crystal  space group  case  theory  result
tetragonal CrSiTaO6  P42nm  for T = 300 K  ML-r2SCAN+U  lattice thermal diffusivity 5.3 mm²/s
Hf5Te4(110) grown on Ni3C(01-12)  -  -  ML-r2SCAN+rVV10  contact potential -1.06 eV